Output of a DFT surrogate for materials that may not exist.

WSb2O6 in Aea2, neutral O vacancy, O-rich / ML-r²SCAN / E_form 3.75 eV
AlN (10-10) with a ScRh overlayer / ML-r²SCAN with HSE06 band edges (remark: this method failed a lab check) / n-type Schottky barrier height 2.48 eV
ZrCsIO6 in P6322, at 300 K / ML-r²SCAN / isotope-pure lattice thermal conductivity (LTC) 2.44 W/mK
Ca(BrS3)2·H2S in C2/c / ML-r²SCAN / conduction-band effective mass 1.61 m₀
CoAg(1 1 0) in Pm-3m / ML-r²SCAN / E_vac − E_F 4.52 eV
Te3PIr3PtSe4 in P213 / ML-r²SCAN / directionally averaged lattice thermal conductivity κ_l at 300 K for a monoisotopic composition (Peierls–Boltzmann equation, r2SCAN) 7.4 W/mK
Ba3Na2In4S10 in Fddd, S on In's site, in the growth that favours it most / ML-r²SCAN+rVV10 with HSE06 band edges (remark: further charges may be stable) / defect formation enthalpy with the Fermi energy at midgap 1.39 eV
amorphous Dy0.7Ba0.3O1.35 on GaN / ML-r²SCAN with hybrid band edges (remark: a learned potential made the glass; this method failed a lab check; 4f levels left out) / electron injection barrier 1.32 eV
InZn2Co(1 7 0) in Cmcm / ML-r²SCAN / γ_surf 1.00 J m⁻²
Ga2Sr2GeO7 in P21 / ML-HSE / clamped-ion dielectric permittivity ε(∞) 3.00
Si0.89Bi0.11Ox glass / ML-r²SCAN+rVV10 (remark: a learned potential made the glass) / Young's modulus of elasticity 60 GPa
TiAl on diamond(111) / ML-r²SCAN / specific interface energy γ_i 2.36 J m⁻²
SnHg12Mg3Te16(1 0 0) in I-4m2 / ML-r²SCAN / γ_surf 0.18 J m⁻²
GaSb0.0625As0.9375/In0.5Al0.5As0.3125P0.6875 heterostructure, coherently strained to (110)-oriented AlP / ML-HSE06 + SOC (remark: this method failed a lab check) / valence band step from In0.5Al0.5As0.3125P0.6875 to GaAs0.9375Sb0.0625 0.66 eV
Te0.48As0.33S0.19 glass / ML-r²SCAN+D3 (remark: a learned potential made the glass) / ΔE_form 0.07 eV atom⁻¹
crystalline PtTa deposited on a-Al2O3 / ML-r²SCAN (remark: a learned potential made the glass) / unrelaxed work of separation 3.06 J m⁻²
Ag (001) on a Si-terminated CoSi (111) substrate / ML-r²SCAN+rVV10 (remark: this method failed a lab check) / separation work 2.29 J m⁻²
Cu2AgSiSe4(1 0 2) in I-42m / ML-r²SCAN+D4 / E_vac − E_F 5.59 eV
P63/mmc Ru (10-10)/Aem2 Ta3S2 (010) / ML-r²SCAN+rVV10 (remark: this method failed a lab check) / ideal work of separation (W_sep) 1.89 J m⁻²
Fe10Cr7OF42 in P21 / ML-r²SCAN+U / conduction-band effective mass 15.8 m₀
Ga8ScTb7O24 in Cm / ML-HSE (remark: 4f levels left out) / estimated bandgap 5.88 eV
Ba16Ag8Sc7AlO32 in I4/mmm / ML-HSE / estimated bandgap 3.15 eV
PdGe2Si21O48 in C2 / ML-r²SCAN+U (remark: without LO-TO splitting) / highest-frequency Γ mode without LO–TO splitting 1250 1/cm
Fe in the Ag matrix (T = 800 K) / ML-r²SCAN / Gibbs energy of GB segregation -0.10 eV
copper metavanadate in C2/m / ML-r²SCAN+U / conduction-band effective mass 5.4 m₀
amorphous Al50As45La5 oxynitride with 28% N / ML-r²SCAN (remark: a learned potential made the glass) / ΔE_form -2.15 eV atom⁻¹
Sn2Al2Mg2O9 in Pbcn / ML-r²SCAN / ε(0) 9.8
Sn3O5 in Cc / ML-r²SCAN+U / formation energy per atom -1.76 eV atom⁻¹
GeSn2O6 in P-421m, neutral O vacancy, O-rich / ML-r²SCAN / E_form 4.36 eV
Au3SnCs2(0 1 1) in Cmm2 / ML-r²SCAN+rVV10 / γ_surf 0.39 J m⁻²
1L SnS/Pd (111) interface / ML-r²SCAN+rVV10 with HSE06 band edges (remark: this method failed a lab check) / n-type Schottky barrier height 0.94 eV
H12C10NClO2 in P21 / ML-r²SCAN / ε(0) 3.79